Formula; Space group; System; Theory; Remark; Result
Ir(111) deposited on Y2Si2O7(111) (thortveitite type); -; -; ML-r2SCAN+rVV10; this method failed a lab check; work of separation 1.04 J/m^2
two-layer GaI3 slab; -; -; ML-r2SCAN+rVV10; this method failed a lab check; work of separation 0.174 J/m^2
pyrochlore Nd2Ti2O7; -; (110) surface plane; ML-DFT (r2SCAN); 4f levels left out; IP 5.79 eV
amorphous SiO2/HfO2 with a mixed-oxide dipole layer (50% Lu, 50% Ga); -; -; ML-DFT (r2SCAN); "a learned potential made the glass; this method failed a lab check; the HfO2 is largely crystalline"; V_t shift -0.083 V
W7Te12S14; P3; neutral S vacancy, S-rich; ML-DFT (r2SCAN); -; formation energy 1.99 eV
PbN2Cl2; C2/m; -; ML-DFT (r2SCAN); without LO-TO splitting; highest Γ-point phonon frequency 2505 1/cm
amorphous B31H42C27 at 1.921 g/cm³; -; -; ML-r2SCAN+rVV10; a learned potential made the glass; Young's modulus 167 GPa
ZrLa2N; C2/m; (13-1) surface; an ML model of the study of adsorption in HSE06 (starting from r2SCAN's structures); -; nitrogen adsorption energy calculated with the HSE06 hybrid functional -2.75 eV
MoP(10-10)/SnO2(100) interface; -; -; ML-r2SCAN+rVV10 with HSE06 band edges; this method failed a lab check; n-type SBH -0.23 eV
stack with Ho oxide between amorphous SiO2 and amorphous HfO2; -; -; ML-DFT (r2SCAN); "a learned potential made the glass; this method failed a lab check; the HfO2 is largely crystalline"; V_t shift -0.340 V
Pd; -; isolated Au impurity; ML-DFT (r2SCAN); -; impurity solution energy relative to its pure element -0.13 eV
La2BiNbO7; Cmcm; -; ML-hybrid DFT (HSE06); -; predicted bandgap energy 3.63 eV
Ca(001) deposited on LiAlO2(100) (γ-LiAlO2 type); -; -; ML-r2SCAN+rVV10; this method failed a lab check; work of separation 0.52 J/m^2
BeF2(10-10)/Ge(100); -; -; ML-r2SCAN+rVV10 with HSE06 band edges; -; valence band offset of BeF2 with respect to Ge -7.07 eV
AlAs0.9375Sb0.0625/GaAs0.5625P0.4375 on In0.4375Ga0.5625P(001); -; -; ML-HSE06 + SOC; this method failed a lab check; valence band offset of AlAs0.9375Sb0.0625 with respect to GaAs0.5625P0.4375 -0.24 eV
Co3Ni gate on SiO2; -; -; ML-DFT (r2SCAN); "a learned potential made the glass; this method failed a lab check"; effective work function 4.25 eV
amorphous Ni61Mo39 oxide; -; -; ML-r2SCAN+rVV10; a learned potential made the glass; formation energy per atom -1.95 eV atom⁻¹
Cu(100)/CdAs2(100) interface; -; -; ML-r2SCAN+rVV10; this method failed a lab check; work of separation 1.66 J/m^2
CoSi2(110)/TaSi2(0001) interface; -; -; ML-r2SCAN+rVV10; this method failed a lab check; work of separation 3.90 J/m^2
YGaN2; P23; -; ML-hybrid DFT (HSE06); -; total (electronic + ionic) dielectric constant 17.4
Al7Cr3Te14; P3; (11-22) surface; ML-r2SCAN+rVV10; -; electron work function 4.74 eV
MgCdSi2P4; I-4; (121) surface; ML-DFT (r2SCAN); -; surface formation energy 0.94 J/m^2
Y2CS; P63/mmc; -; ML-r2SCAN+rVV10; -; formation enthalpy -1.55 eV atom⁻¹
LaBi3S6; P21/m; (001) surface plane; ML-r2SCAN+rVV10; -; IP 5.85 eV
a-Si–B–Al–Ba–O–N (13.1 at.% Si, 12.6 at.% B, 10.5 at.% Al, 7.4 at.% Ba, 32.7 at.% O and 23.7 at.% N); -; -; ML-r2SCAN+rVV10; a learned potential made the glass; formation energy per atom -2.19 eV atom⁻¹
ScAs/GaN(0001) interface; -; -; ML-r2SCAN with HSE06 band edges; this method failed a lab check; n-type SBH 1.01 eV
a-Pb–Nb–In–O (18 at.% Pb, 11 at.% Nb, 10.2 at.% In and 60.8 at.% O); -; -; ML-r2SCAN+rVV10; a learned potential made the glass; Young's modulus 46.7 GPa
crystalline ZrAlC2 on amorphous ZrO2 with 7 O/nm² between them; -; -; ML-DFT (r2SCAN); a learned potential made the glass; unrelaxed work of separation 2.94 J/m^2
PCuCdSiS4; I-4; S monovacancy; ML-DD-RSH-CAM; further charges may be stable; charge-state transition level (0/-1) referenced to the VBM 2.40 eV
Ba2MnBe3Se6; Fm-3m; -; ML-r2SCAN and r2SCAN+rVV10; -; total (electronic + ionic) dielectric constant 15.5
ThNi2Ge2; I4/mmm; (105) surface plane; ML-RPBE; -; DFT-RPBE CO adsorption energy -1.13 eV
Ni; -; isolated O impurity; ML-DFT (r2SCAN); -; impurity solution energy relative to its pure element 0.30 eV